At the ML-r²SCAN level, monoclinic Mn(IO4)2 [P21/c] shows an electronic polarisability of 18.3 Å³ per formula unit.